Calculated results with some random noise added

A single N interstitial adjacent to one O atom in an interstitial position in 4H-SiC was studied in approximate HSE06 (remark: N_i–O_i can rearrange into a lower defect; N_i can rearrange into a lower defect), where its binding energy with pair and constituents neutral equals 0.99 eV.
Within approximate HSE06, a vacancy of O next to interstitial H in β-Ga2O3 (remark: the atom fills the vacancy) is found to have a pair binding energy at total charge +1 of 0.45 eV.
Hf at a site normally held by In as a nearest neighbour of Li occupying one Zn site in InGaZnO4 (P2/m) (an ordered alloy) was studied in approximate HSE06, where its stabilization energy of the pair in Hf_In(+1) + Li_Zn(-1) → Hf_In–Li_Zn(0) equals 0.17 eV.
Within approximate HSE06, a nearest-neighbor pair of an extra, interstitial Li atom and Pt substituting for Si in diamond cubic Si (Fd-3m) is found to have a binding energy of the -1 complex of 0.59 eV.